Rough figures, taken from calculations and perturbed at random.

[approximate r²SCAN+rVV10 with HSE06 band edges] The valence band offset of PbI2 with respect to GaTe for a GaTe/PbI2 van der Waals heterostructure (remark: this method failed a lab check: barrier for holes) is about -0.96 eV.
Evaluating the valence band offset of Cu2WS4 with respect to BN for a BN/Cu2WS4 van der Waals heterostructure (remark: this method failed a lab check: barrier for holes) with approximate r²SCAN+rVV10 with HSE06 band edges gives about 0.23 eV.
Next is BiOI on SnSe2 (remark: this method failed a lab check: barrier for holes), where approximate r²SCAN+rVV10 with HSE06 band edges puts the valence band offset of SnSe2 with respect to BiOI at about 0.51 eV.
The approximate r²SCAN+rVV10 with HSE06 band edges result for the valence band offset of MoS2 with respect to HfS2 of a HfS2/MoS2 van der Waals heterostructure (remark: this method failed a lab check: barrier for holes) is about 0.62 eV.
The approximate r²SCAN+rVV10 with HSE06 band edges functional places the valence band offset of MoSi2N4 with respect to WTe2 for a WTe2/MoSi2N4 van der Waals heterostructure (remark: this method failed a lab check: barrier for holes) at about -1.2 eV.
The approximate r²SCAN+rVV10 with HSE06 band edges value of the valence band offset of MoSe2 with respect to BN for a BN/MoSe2 van der Waals heterostructure (remark: this method failed a lab check: barrier for holes) is 1.3 eV.
For a BiITe/WSi2N4 van der Waals heterostructure (remark: this method failed a lab check: barrier for holes), we find the approximate r²SCAN+rVV10 with HSE06 band edges valence band offset of WSi2N4 with respect to BiITe to be 0.11 eV.
The short answer is that the approximate r²SCAN+rVV10 with HSE06 band edges valence band offset of MgAl2Se4 with respect to In2Se3-tet for an In2Se3-tet/MgAl2Se4 van der Waals heterostructure (remark: this method failed a lab check: barrier for holes) is about 0.10 eV.
This section concerns a WSeTe/PtTe2 van der Waals heterostructure (remark: this method failed a lab check: barrier for holes), whose valence band offset of PtTe2 with respect to WSeTe in approximate r²SCAN+rVV10 with HSE06 band edges is 0.06 eV.
Here the valence band offset of MoSe2 with respect to Mo0.25W0.75Te2 for Mo0.25W0.75Te2 on MoSe2 (remark: this method failed a lab check: barrier for holes) is given by approximate r²SCAN+rVV10 with HSE06 band edges as -1.3 eV.
Applied to GaTe on BiI3 (remark: this method failed a lab check: barrier for holes), approximate r²SCAN+rVV10 with HSE06 band edges gives the valence band offset of BiI3 with respect to GaTe as about -1.23 eV.
